Estimates, from a fitted model

For each compound: ML-estimated atomic volume [Å³]; ML-estimated energy of formation [eV/atom]; ML-estimated melting temperature T_m [K]
Ho2S7P4, 21.8 -1.08 1152
P21/c DyMgTe2BrO6, 17.02 -2.14 1251
Tl2Pt3S2, 19.88 -0.32 1031
Y3Te2Ga6, 22.2 -0.80 1372
Ge8BNi4, 14.16 -0.18 1029
Cmcm LaGa4Co, 18.16 -0.51 1213
HHoNiTeO6, 10.92 -1.95 1507
AlB11H22C5O, 9.33 -0.29 464
Yb2MgIrO6, 11.32 -2.68 1883
NH4ZnAlP2O8, 10.05 -1.99 910
Ca3Sr2As3H, 25.4 -1.18 1574
Nd3Si2Se8Br, 25.6 -1.50 1376
Na8SiSb4, 29.4 -0.47 972
Ca3Sn8Au4, 24.1 -0.48 949
CaCuSeF, 16.76 -2.21 1466
HgH9C4OBr2, 12.35 -0.24 375